Machine-learning estimates, not calculations

crystal  theory  remark  work of separation W_sep [J m⁻²]
film of TiN (001) on Mo-ended MoB2 (0001) (rhombohedral MoB2 structure)  estimated r2SCAN+rVV10  this method has passed no lab check, and failed one on pairs that react  2.76
cubic TiN (100)/cubic NiMnSb (100)  estimated r2SCAN+rVV10  -  2.95
cubic Ir (110)/kagome CoSn (20-21)  estimated r2SCAN+rVV10  -  3.86
I4/mcm Hf2Ge(112) on Cmcm ScSi(010)  estimated r2SCAN+rVV10  -  2.4
fcc Al (100)/orthorhombic Y3GaO6 (110)  estimated r2SCAN+rVV10  this method failed a lab check: work of separation  1.03
β-Mn-type Mo3Al2C (100)/cubic HfN (100)  estimated r2SCAN+rVV10  -  3.01
Pm-3m LaZn(100) on Cmcm Sr3Sn2O7(100)  estimated r2SCAN+rVV10  this method failed a lab check: work of separation  1.31
rhombohedral Bi (0001)/hexagonal MoSe2 (0001)  estimated r2SCAN+rVV10  this method failed a lab check: work of separation  0.36